These calculated values have been blurred a little, so none is exact

1. Si, 0 state of the interstitial Zn atom, diamond-cubic: approximate r2SCAN diffusion barrier (in all three dimensions) 0.88 eV
2. SiC (P63mc), Te migration by the vacancy mechanism, 4H, on Si's site, paired with a vacancy of Si, charge -2: approximate HSE06 migration enthalpy (within the (0 0 1) plane) 4.7 eV